HfTa2ON4 (#63), (001)-oriented surface by ML-DFT (r2SCAN) => ionization potential 5.33 eV
Al (#141), single selenium impurity atom by ML-DFT (r2SCAN) => solution enthalpy referenced to the pure solute element 0.78 eV
a-Al2O3 covered by crystalline YIr by ML-DFT (r2SCAN) (remark: a learned potential made the glass) => unrelaxed work of separation 3.58 J m⁻²
Ba2CeGeO6 (#14) by ML-hybrid DFT (HSE06) => estimated VBM–CBM gap 3.97 eV
YMn4Pt8 (I4/mmm) by ML-DFT (r2SCAN) => modulus of rigidity (G) 71 GPa
BiCuORu (#129), neutral vacancy on the copper sublattice (VCu), Cu-rich by ML-DFT (r2SCAN) => E_form 0.03 eV
glassy In0.23Si0.28Te0.49 by ML-r²SCAN with HSE06's shift (remark: a learned potential made the glass; this method failed a lab check) => estimated band gap energy by the Tauc method 0.78 eV
K2Na2La4Ta2O13 (#15) by ML-DFT (r2SCAN) => electron effective mass m* 3.4 m_e
Mg4Cd3Ga3CoS11 (#20) by ML-hybrid DFT (HSE06) => low-frequency dielectric constant 7.8
FrBaCa4Co3F20 (#2) by ML-r²SCAN+U => high-frequency dielectric constant ε∞ 2.42
Sr3Y4O9 (#9) by ML-hybrid DFT (HSE06) => low-frequency dielectric constant 19.9
tetragonal CaHBr(001) on top of rhombohedral La4Ti3O12(01-12) by ML-r²SCAN+rVV10 with HSE06 band edges => valence band discontinuity ΔEv (positive if higher in CaHBr) -1.48 eV